Estimated by a model fitted to DFT

Within ML-HSE06, Re on Si's site next to interstitial H in zircon (ZrSiO4) is found to have a binding energy (attraction positive) for Re_Si(+3) + H_i(+1) → Re_Si–H_i(+4) of -0.98 eV.

The Nb_Hf-C_i pair in monoclinic HfO2 (P21/c) was studied in surrogate HSE06 (remark: shallow levels aren't counted), where its E_C − ε(+5/+3) equals 3.15 eV.

Within surrogate HSE06, a single Sc atom replacing Be and Cl occupying one O site on neighbouring sites in wurtzite BeO (remark: shallow levels aren't counted) is found to have a transition level above valence band (-1/-2) of 8.77 eV.

Cr migration by the interstitial mechanism in MgO (Fm-3m) (rock-salt, charge 0) was studied in ML-predicted r2SCAN, where its hopping barrier for long-range diffusion equals 0.48 eV.

One Sb atom in place of a host Zn atom in the first coordination shell of the Li-on-Zn substitution in wurtzite ZnO was studied in ML-estimated HSE06, where its binding energy with the Fermi level at the conduction band's bottom equals 0.63 eV.

Within ML-predicted HSE06, the nearest-neighbour pair of the Co interstitial and an interstitial O atom in α-Al2O3 (remark: shallow levels aren't counted) is found to have a +1/0 thermodynamic level (from VBM) of 3.49 eV.

Co migration by the interstitial mechanism in GeO2 (P3121) (α-quartz, charge +1) was studied in surrogate r2SCAN, where its kinetic barrier to long-range diffusion equals 0.32 eV.

An oxygen atom at an interstitial site beside phosphorus in place of one nitrogen atom in β-Si3N4 was studied in ML-HSE06 (remark: shallow levels aren't counted), where its ε(0/-2) above the valence band maximum equals 3.22 eV.

F at an interstitial site directly beside a single Be atom replacing Ga in monoclinic Ga2O3 was studied in surrogate HSE06 (remark: shallow levels aren't counted), where its position of the 0/-1 level above the VBM equals 1.57 eV.

Within ML-predicted HSE06, Te on O's site next to Zn on Si's site in HfSiO4 (I41/amd) (remark: shallow levels aren't counted) is found to have a ε(+3/+2) above the valence band maximum of 1.02 eV.

Within ML-estimated HSE06, Ar_i^0 in wurtzite AlN is found to have a rate-limiting migration barrier of 1.02 eV.

Within ML-predicted HSE06, O at a site normally held by Sn and the Ti_Sn substitutional defect side by side in α-SnO is found to have a pair binding energy (O_Sn(0) + Ti_Sn(0) → O_Sn–Ti_Sn(0)) of 0.18 eV.

Substitutional O on the N site immediately neighbouring a single Li interstitial in wurtzite GaN was studied in estimated HSE06 (remark: shallow levels aren't counted), where its position of the +2/0 level above the VBM equals 3.09 eV.

The Zr-on-Si substitution next to a single Na atom replacing Si in quartz (SiO2) (P3221) was studied in estimated HSE06, where its binding energy with pair and constituents neutral equals 1.18 eV.

The Sr_Hf-O_i complex in HfZrO4 (Pc) (an ordered alloy) was studied in ML-estimated HSE06, where its pair binding energy (Sr_Hf(-2) + O_i(-2) → Sr_Hf–O_i(-4)) equals 0.18 eV.

Sc on B's site next to interstitial Cl in cubic BAs (F-43m) was studied in ML-estimated HSE06, where its charge-neutral pair binding energy equals 0.57 eV.

Within estimated HSE06, vacancy-assisted N on Si sites (with V_Si) carrying total charge +1 in silicon is found to have a migration barrier of 2.96 eV.

Within surrogate HSE06, the Ti_C-Cu_i pair in 4H-SiC (remark: shallow levels aren't counted) is found to have a (+3/+2) level measured from the valence band maximum of 0.08 eV.

Within ML-estimated HSE06, a single K interstitial and substitutional Sb on the Sn site on neighbouring sites in rutile SnO2 (P42/mnm) is found to have an equilibrium binding energy at the valence band's top of -0.34 eV.

O on Al moving with a neighbouring V_Al in Al (Fm-3m) (fcc) was studied in estimated r2SCAN, where its migration barrier equals 0.87 eV.

B in place of one C atom next to an O interstitial in C (Fd-3m) was studied in estimated HSE06, where its binding energy of the neutral pair equals 1.43 eV.

Within ML-predicted HSE06, a nearest-neighbor pair of a Mg_Ti substitution and Cl in place of one O atom in anatase TiO2 is found to have a fixed-charge binding energy (q = -1) of 0.6 eV.

Within ML-predicted r2SCAN, Ag migration by the interstitial mechanism in ZrO2 (P42/nmc) (tetragonal, charge 0) is found to have a migration energy of 1.43 eV.

Within ML-predicted HSE06, the P_In-K_i pair in zinc-blende InP (F-43m) (remark: shallow levels aren't counted) is found to have a (+3/+2) level measured from the valence band maximum of 0.53 eV.

Within ML-HSE06, Te substituting for O beside Fe replacing an In atom in bixbyite In2O3 is found to have a binding energy (positive if they attract) (Fermi level at the host's own trapped hole's level) of 0.67 eV.

Within ML-predicted HSE06, the Al_Y-Ga_O pair in cubic Y2O3 (Ia-3) is found to have a neutral binding energy of 1.56 eV.

Within estimated HSE06, a complex of one Mg atom in place of a host Si atom and the H_i defect at nearest-neighbour separation in SiGe, ordered as zinc blende (the real alloy is random) is found to have a binding energy (positive if they attract) (Mg_Si(-1) + H_i(+1) → Mg_Si–H_i(0)) of 1.03 eV.

The first-neighbour pair formed by a single Y atom replacing B and C occupying one B site in h-BN was studied in surrogate HSE06, where its energy lowering upon pairing, C_B(+1) + Y_B(+1) → C_B–Y_B(+2) equals 0.16 eV.

The C_As-K_Ga complex in CuAu-type InGaAs2 (an ordered alloy) was studied in estimated HSE06, where its binding energy with pair and constituents neutral equals 0.86 eV.

Within ML-estimated HSE06, substitutional In on the Ga site as a nearest neighbour of the Ca-on-Ga substitution in 3C-GaP is found to have a binding energy (positive if they attract) (Fermi level at the valence band's top) of -0.04 eV.

Within surrogate r2SCAN, the Ga interstitial in charge state +3 in LaAlO3 (rhombohedral) is found to have a migration barrier of 0.93 eV.

Within ML-predicted r2SCAN, Ta interstitial with charge +2 in bulk 2H-MoS2 is found to have a migration barrier of 1.55 eV.